Output of a DFT surrogate for real and hypothetical materials

[ML-r2SCAN with HSE06 band edges] ZnMo₃O₁₀ in P2₁/c, Fe(Zn), under the most favorable growth conditions for the defect (remark: further charges may be stable): defect formation energy at mid-gap = -0.57 eV
[ML-r2SCAN+U, with HSE06's ε∞] U₂PuO₆ in Immm: static dielectric constant ε0 = 21.8
[ML-r2SCAN] Li8Al2Cu3Si2Au in P-43m: estimated VBM–CBM gap = 0.00 eV
[ML-r2SCAN+rVV10 with HSE06 band edges] tetragonal Mo₃B₂(100)/cubic PbSe(100) Schottky contact (remark: this method failed a lab check): n-type Schottky barrier = -0.09 eV
[ML-r2SCAN+rVV10] Pb2Y7Bi6AgTe24 in P31m: shear modulus μ = 12.0 GPa
[ML-r2SCAN+rVV10 with HSE06 band edges] RuAl(110) on TiO2-ended BaTiO3(001) (cubic perovskite structure): n-type Schottky barrier = 0.11 eV
[ML-r2SCAN] Ca₂RhPt₃Si₄ in P-4m2: shear modulus μ = 56 GPa
[ML-HSE06 + spin-orbit coupling] junction between HgCdTe (Hg fraction 0.5625) and CdMgTe (Cd fraction 0.5625) on CdTe(001) (remark: this method failed a lab check): Ev(Hg₀.₅₆₂₅Cd₀.₄₃₇₅Te) - Ev(Cd₀.₅₆₂₅Mg₀.₄₃₇₅Te) = 0.55 eV
[ML-r2SCAN+rVV10 with HSE06 band edges] Hf7In2Se9S8 in P3m1, P on S's site, in the growth that favours it most (remark: further charges may be stable): defect formation energy at mid-gap = 1.30 eV
[ML-r2SCAN] K₂In₂Te₃(131) slab in C2/m: surface energy = 0.25 J/m²
[ML-r2SCAN+rVV10] Pnma ThS2(011) on Pbca HfO2(011) (remark: this method failed a lab check): separation work = 1.47 J/m²
[ML-HSE06] S6H2N4 in P21/c: estimated VBM–CBM gap = 3.23 eV